# Surrogate-model predictions for materials that may not exist (not simulated directly)

With ML-DFT (r2SCAN), we obtain for CaCu8Zn3 [R3m] a daylight through a 10 nm film of 33.6 %.

Calculations on U2ScO3 [I4/mmm] with ML-DFT (r2SCAN) yield a daylight through a 10 nm film of 41.4 %.

With ML-DFT (r2SCAN), we obtain for Mn4Nb5Ni9 [Pc] a daylight through a 10 nm film of 15.6 %.

Calculations on hexagonal Al3CuGaHf3Rh [P-6, #174] with ML-DFT (r2SCAN) yield a daylight through a 10 nm film of 20.4 %.